Properties predicted by machine learning for known or invented materials.

At the ML-r2SCANh level, trigonal VTlNa2O4 (space group P3m1) shows a static εr of 12.5.